Learned estimates of DFT results for real and hypothetical materials.

When Ba₂MoF₇ (P1, triclinic) is calculated with ML-r2SCAN+U shifted to the HSE06 gap, the direct absorption onset at α = 1 μm⁻¹ is 5.37 eV.

We ran ML-r2SCAN shifted to the HSE06 gap on Ca₂GeO₂Se₂ (C2/m, monoclinic) and found that its direct absorption onset at α = 1 μm⁻¹ is 3.41 eV.

We ran ML-r2SCAN+U shifted to the HSE06 gap on KMnPO₄ (Cm, monoclinic) and found that its direct absorption onset at α = 1 μm⁻¹ is 5.86 eV.

When Cs₃Pa₂NpN₆ (C2/m, monoclinic) is calculated with ML-r2SCAN shifted to the HSE06 gap, the direct absorption onset at α = 1 μm⁻¹ is 2.34 eV.

When B16H14Se4O5 (P-1) is calculated with ML-r2SCAN+rVV10 shifted to the HSE06 gap, the direct absorption onset at α = 1 μm⁻¹ is 4.35 eV.

When CuC₃NH₅Cl (P2₁/m, monoclinic) is calculated with ML-r2SCAN+rVV10 shifted to the HSE06 gap, the direct absorption onset at α = 1 μm⁻¹ is 3.89 eV.

When Rb2CeBr2O4 (C2/m) is calculated with ML-r2SCAN+rVV10 shifted to the HSE06 gap, the direct absorption onset at α = 1 μm⁻¹ is 3.18 eV.

When Li₅In₂F₁₂ (C2/m, monoclinic) is calculated with ML-r2SCAN shifted to the HSE06 gap, the direct absorption onset at α = 1 μm⁻¹ is 2.51 eV.